Estimates, from a fitted model

Columns: ML-estimated band gap [eV]; ML-estimated melting temperature [K]; ML-estimated bulk modulus B [gigapascals]
Al0.97Y0.03N 5.77 2600 197
CsInSnS4 2.77 1100 18.0
AgAlS8Sn3 1.83 1000 44.7
SnNb1.7Sb0.3O6 2.66 1400 118
BCCd3Cl2P 2.47 900 41.4
Li12MoS18Si3W2 2.03 1200 39.8
Al0.5In0.5N 2.86 2100 168
CaCe3S12V2 1.39 1400 58